Neural-network predictions for real and hypothetical materials

[ML-r2SCAN+rVV10] γ′-Cu₃Al(100)/fluorite-type NiSi₂(110) interface (remark: this method failed a lab check): work per unit area to separate the interface into two free surfaces = 2.66 J/m²
[ML-r²SCAN] crystalline Sc₃Hf on an a-ZrO₂ substrate, with 4.5 O/nm² at the interface (remark: a learned potential made the glass): unrelaxed work of separation = 4.61 J/m²